Neural-network predictions for real and hypothetical materials (not first-principles results)

At the ML-r²SCAN+rVV10 level, the TlO bilayer (remark: this method failed a lab check) shows an interfacial work of separation of 0.414 J/m².
According to ML-r²SCAN+rVV10, the LaCl3 bilayer (remark: this method failed a lab check) has an interfacial work of separation of 0.312 J/m².
According to ML-r²SCAN+rVV10, the MgC4F2O4(F2O)2 bilayer (remark: this method failed a lab check) has an interfacial work of separation of 0.174 J/m².
According to ML-r²SCAN+rVV10, the PdTeBr2 bilayer (remark: this method failed a lab check) has an interfacial work of separation of 0.294 J/m².
At the ML-r²SCAN+rVV10 level, the MnBi2Se4 bilayer (remark: this method failed a lab check) shows an interfacial work of separation of 0.296 J/m².
At the ML-r²SCAN+rVV10 level, the NaReS2H4 bilayer (remark: this method failed a lab check) shows an interfacial work of separation of 0.288 J/m².
According to ML-r²SCAN+rVV10, the CoSe bilayer (remark: this method failed a lab check) has an interfacial work of separation of 0.380 J/m².
According to ML-r²SCAN+rVV10, bilayer Al2Si4O11 (remark: this method failed a lab check) has an interfacial work of separation of 0.239 J/m².
According to ML-r²SCAN+rVV10, the TaTe4Br bilayer (remark: this method failed a lab check) has an interfacial work of separation of 0.300 J/m².
At the ML-r²SCAN+rVV10 level, the CuGa6Ta6H4O2 bilayer (remark: this method failed a lab check) shows an interfacial work of separation of 0.437 J/m².
At the ML-r²SCAN+rVV10 level, the GaSiTe3 bilayer (remark: this method failed a lab check) shows an interfacial work of separation of 0.271 J/m².
According to ML-r²SCAN+rVV10, the BiOI2 bilayer (remark: this method failed a lab check) has an interfacial work of separation of 0.244 J/m².